Calculated results with some random noise added

We ran approximate HSE06 on a complex of a C dopant on an O site and a Si dopant on a Hf site in polar orthorhombic HfO2 in #29 and found that its transition level (2+/4+) above E_v is 3.47 eV.

We ran approximate HSE06 on a complex of an As dopant on a Si site and a vacant C site in 4H-SiC and found that its complex binding energy (neutral pair from neutral constituents, positive means attraction) is 3.5 eV.